Estimates for ideal, clean interfaces

cubic CoSi(100)/hexagonal NbSe2(0001) interface by ML-predicted r2SCAN+rVV10 → work of interfacial separation 1.3 J m-2
I4/mcm TiSb2(101) on P-62m Pd2Si(10-10) by ML-predicted r2SCAN+rVV10 → work of interfacial separation 2.2 J m-2